Estimated by a model fitted to DFT

crystal; functional; remark; work of separation W_sep [J m-2]
Pnma Ru2Si(001) on Fd-3m ZnGa2O4(111); ML-predicted r²SCAN+rVV10; this method failed a lab check: work of separation; 2.5
Ir (111) on Mg (10-11); ML-predicted r²SCAN+rVV10; -; 3.7
NbGa3 (112) on Ru2Si (010); ML-predicted r²SCAN+rVV10; -; 3.7
Pbcn Rh2O3(010) on P63/mmc LiO(10-10); ML-predicted r²SCAN+rVV10; -; 0.6
ThNi2 (0001) on LaRu2 (111); ML-predicted r²SCAN+rVV10; -; 3.3
FeSn (10-10) on V5Si3 (110); ML-predicted r²SCAN+rVV10; -; 3
Ti3AlC2 (0001) on BaCl2 (001); ML-predicted r²SCAN+rVV10; this method failed a lab check: work of separation; 0.9
P6/mmm NbAu2(10-10) on Pm-3m TiIr3(111); ML-predicted r²SCAN+rVV10; -; 5.4
Cmcm CaTi2O4(010) on I41md NbAs(101); ML-predicted r²SCAN+rVV10; -; 2.2
TbHg (100) on La2O2Se (0001); ML-predicted r²SCAN+rVV10; this method failed a lab check: work of separation; 1.6
F-43m CuI(110) on P21/c SrBiO3(10-1); ML-predicted r²SCAN+rVV10; -; 0.7
Ni (001)–MoN-terminated δ-MoN-type MoN (11−20) interface; ML-predicted r²SCAN+rVV10; this method has passed no lab check, and failed one on pairs that react; 3.8